Values estimated by a neural network for materials that may not exist (not first-principles results).

Calculations on YMn₄As₇O₂₃ (#70) with ML-r2SCAN yield a hole mass of 11 m_e.

Calculations on Sr₄GaBiSeS₆ (#40) with ML-r2SCAN+rVV10 (remark: without LO-TO splitting) yield a highest zone-center phonon frequency of 347 cm-1.